Q: What does ML-r²SCAN+rVV10 give for monolayer GaTe on NbC(100)?
A: The work of adhesion W_adh for rigid separation is 0.5 J m-2.